# A fitted model's guesses for materials that may not exist

- rhombohedral Li7AsO6 (R3): ML-r²SCANh static dielectric constant 9.0
- (10-12)-oriented hexagonal Y3Nb2Si3 surface (P63/mcm): ML-r²SCAN electron work function 3.52 eV
- cubic ScSb(100)/tetragonal TeO2(100) stack: ML-r²SCAN+rVV10 with HSE06 band edges (remark: this method failed a lab check) electron injection barrier 1.26 eV
- marcasite-type NiSb2(010)/tetragonal TmOI(001) stack: ML-r²SCAN+rVV10 with HSE06 band edges (remark: this method failed a lab check; 4f levels left out) electron injection barrier 2.02 eV
- Cs3K6LiCa2Ge12 (Pnma): ML-r²SCAN heat of formation -0.35 eV atom⁻¹
- TiSi2(010) (Cmcm)/high-temperature BaGeO3(001): ML-r²SCAN+rVV10 (remark: this method failed a lab check) work per unit area to separate the interface into two free surfaces 1.02 J/m^2
- triclinic Gd5O4(TeO3)2I3 (P1): ML-r²SCAN heat of formation -2.65 eV atom⁻¹
- GaN with a Si0.9Sc0.1O2 overlayer: ML-r²SCAN with hybrid band edges (remark: a learned potential made the glass; this method failed a lab check) conduction band offset (Si0.9Sc0.1O2 relative to GaN) 4.01 eV